However they are worded, all statements below give machine-learned estimates of the named method's results, not calculations or measurements. Some random noise has been added.

The value we adopt for the ML-estimated HSE06 pair binding energy (neutral charge states, negative if unbound) of vanadium on the Ge sublattice and the C_i defect side by side in SiGe is 2.9 eV.
The value we adopt for the ML-estimated HSE06 defect-pair binding energy (all species neutral, positive for attraction) of Ge (Fd-3m) with vanadium on the Ge sublattice sitting right next to the S interstitial is 1.4 eV.
Turning to the Au interstitial added to the PV cluster in Si, the ML-estimated HSE06 attachment energy (one extra neutral interstitial joining a neutral cluster, positive if bound) amounts to about 5.3 eV.
Question: For a complex of substitutional Pt on the Ge site and O at an interstitial site at nearest-neighbour separation in Ge (remark: all defects neutral), what is the defect-defect binding energy in ML-estimated HSE06? Answer: about 0.54 eV.
ML-estimated HSE06 predicts the complex binding energy (sum of the two neutral formation energies minus that of the neutral pair) for the nearest-neighbour pair of Sn on a host lattice site and Br substituting for Si in silicon to be 0.9 eV.
Turning to germanium containing interstitial Fe and interstitial Fe as nearest neighbours, the ML-estimated HSE06 binding energy (cost of moving the two defects far apart, all species neutral) amounts to 1.5 eV.
If ML-estimated HSE06 is used for germanium containing the C_i defect attached to the dopant-decorated vacancy Be4V (remark: all defects neutral), the resulting interstitial trapping energy is about 3.82 eV.
In this work, the defect-pair binding energy for the nearest-neighbour pair of a single Sc atom replacing Si and a single Ni interstitial in SiGe, ordered as zinc blende (the real alloy is random) (remark: all defects neutral) at the ML-estimated HSE06 level is about 1.04 eV.
Result for Al on the Ge sublattice as a nearest neighbour of Al substituting for Ge in SiGe, ordered as zinc blende (the real alloy is random), ML-estimated HSE06 level, defect-pair binding energy (all species neutral, positive for attraction): 0.36 eV.
The entry for a monovacancy with three Se and one As substituted in its first shell in germanium (remark: all defects neutral) records the ML-estimated HSE06 overall binding energy as 8.1 eV.
The ML-estimated HSE06 number for the neutral binding energy (referenced to the two isolated neutral defects, positive if pairing is favoured) of the Zn_i defect and S on a host lattice site side by side in germanium is 2.04 eV.
For a system consisting of the As-on-Si substitution and a single Zn atom replacing Si side by side in silicon, the ML-estimated HSE06 pair binding energy (neutral charge states, negative if unbound) is about 1.8 eV.
In the case of the first-neighbour pair formed by the Bi_Si substitutional defect and Mn at an interstitial site in silicon (remark: all defects neutral), the defect-pair binding energy from ML-estimated HSE06 is 0.30 eV.
